Properties predicted by machine learning (not simulated directly):

We ran ML-GW (G₀W₀@r2SCAN) on Cd2NiTeO6 (space group Fm-3m, cubic) and found that its estimated energy gap including spin-orbit interaction is 2.4 eV.

When UCrNi3Te11Pt3S3 (space group R3m, rhombohedral) is calculated with ML-r2SCAN+rVV10, the estimated energy gap including spin-orbit interaction is 0.0 eV.

We ran ML-HSE06 hybrid DFT on strontium pyrophosphate (space group C2/m, monoclinic) and found that its estimated energy gap including spin-orbit interaction is 6.7 eV.

When Hf3Ga3Al (space group Cmcm) is calculated with ML-r2SCAN meta-GGA, the estimated energy gap including spin-orbit interaction is 0.0 eV.

When Cd3Al4O9 (space group Cmm2, orthorhombic) is calculated with ML-HSE06 hybrid DFT, the estimated energy gap including spin-orbit interaction is 3.6 eV.

We ran ML-GW (G₀W₀@r2SCAN) on zinc cyanamide (space group R-3m, rhombohedral) and found that its estimated energy gap including spin-orbit interaction is 4.3 eV.

When Mn3V3Fe2Ni6Pd3Pt (space group Pmmm, orthorhombic) is calculated with ML-r2SCAN meta-GGA, the estimated energy gap including spin-orbit interaction is 0.0 eV.

When SrMgIn2N4 (space group I-4) is calculated with ML-r2SCAN meta-GGA, the estimated energy gap including spin-orbit interaction is 0.4 eV.

When RbLi2AcSb2 (space group P-3m1, trigonal) is calculated with ML-r2SCAN+rVV10, the estimated energy gap including spin-orbit interaction is 0.9 eV.

When TlPa(BO3)2 (space group C2/c) is calculated with ML-HSE06 hybrid DFT, the estimated energy gap including spin-orbit interaction is 4.3 eV.

When TlInV2O8 (space group Pnma) is calculated with ML-HSE06 hybrid DFT, the estimated energy gap including spin-orbit interaction is 3.6 eV.

We ran ML-HSE06 hybrid DFT on Na3K3SnBr8 (space group R-3m, rhombohedral) and found that its estimated energy gap including spin-orbit interaction is 3.9 eV.